Predictions of a model fitted to DFT for materials that may not exist:

When CrMgO₄ (Cmcm) is calculated with ML-r2SCAN+U, the VB1–VB2 splitting in the spin channel of the VBM is 0.052 eV.
We ran ML-r2SCAN+U on Zn₃Mo₂O₁₁Se (P-1) and found that its VB1–VB2 splitting in the spin channel of the VBM is 0.011 eV.
When UFrTe₂ (P6₃/mmc) is calculated with ML-r2SCAN+rVV10, the VB1–VB2 splitting in the spin channel of the VBM is 0.001 eV.
When URuK₂O₆ (P4/mmm) is calculated with ML-DFT-r2SCAN, the VB1–VB2 splitting in the spin channel of the VBM is 0.174 eV.
When CdEuSiS₄ (Ama2) is calculated with ML-r2SCAN+rVV10, the VB1–VB2 splitting in the spin channel of the VBM is 0.000 eV.
When Cu₇In₂K₁₈Sb₇O₃₃ (P2₁) is calculated with ML-DFT-r2SCAN, the VB1–VB2 splitting in the spin channel of the VBM is 0.001 eV.
When Pb₃Cu₂Mn₃O₁₄ (C2/m) is calculated with ML-r2SCAN+U, the VB1–VB2 splitting in the spin channel of the VBM is 0.081 eV.
When MnCdH₂F₈ (C2/m) is calculated with ML-r2SCAN+U+rVV10, the VB1–VB2 splitting in the spin channel of the VBM is 0.177 eV.
We ran ML-r2SCAN+U on Sr2MnAlO5 (Ima2) and found that its VB1–VB2 splitting in the spin channel of the VBM is 0.211 eV.
We ran ML-r2SCAN+U on MnFeSbO₆ (P4₂nm) and found that its VB1–VB2 splitting in the spin channel of the VBM is 0.135 eV.
We ran ML-r2SCAN+U on TlCrW2O8 (P2/c) and found that its VB1–VB2 splitting in the spin channel of the VBM is 0.021 eV.
We ran ML-r2SCAN+rVV10 on CoRbS₂ (C2/c) and found that its VB1–VB2 splitting in the spin channel of the VBM is 0.078 eV.